Estimates, from a fitted model

ML-estimated band-gap energy [electron volts]
TlSb(AsSe3)2 is 1.2
RbFe₃O₈ is 0.8
Rb2AgBr2F is 3.5
BiDyMo₂O₉ [Pnma, #62] is 2.9
MoFe(BiO₃)₂ is 1.1
Cu₂.₉₄Co₀.₀₆NO₀.₃₉₆ [Pm-3m, #221] is 1.5
CuIn₀.₅Zn₀.₅Se₂ is 1.2
Cs₂SnI₅.₈₂Br₀.₁₈ is 1.3
K2In3CuS6 is 2.0
SnS₀.₀₄Se₀.₉₆ is 0.9
Y(AgTe)₃ is 0.63
NaSr3CoO6 is 1.4
FeW₂Br₂O₁₂ is 2.4
In₁.₁Ag₀.₅₁Se₂.₄₉ is 1.1
Ce₂Cu₂Sb₂S₉ is 1.2
Bi₀.₀₁Sb₀.₀₃S₀.₀₆Pb₀.₉₈Se₀.₉₈ is 0.27
BaCu₃Fe₄S₁₂ [Im-3, #204] is 0.32
ZnTiN₂ is 2.5
Fe₀.₉₃Sr₀.₀₇MnO₃ [Pnma, #62] is 1.4
Cu₀.₅₁₆Co₀.₁₂₉Ga₀.₆₁₅Ge₀.₃₈S₂ is 2.2
PbHf₀.₂Ir₀.₈O₃ is 0.57
H₆ReC₄O₄ is 3.4
Hg0.9Cd0.1Te is 0.15
Ca2MnRu0.1Os0.9O6 is 0.54
SrAg₂RuO₄ [I-42m, #121] is 0.67
Ce₀.₇₅Gd₀.₂₅SiBO₅ [P3₁, #144] is 4.3
K₄Mg(GeSe₃)₂ is 2.5
Br₄WO is 1.9
LiP₄N₇ is 4.9
ZrS₁.₇₃Te₀.₂₇ is 1.0
Sr3Ta2ZnO9 is 4.5
BaLa₂MnO₆ is 2.0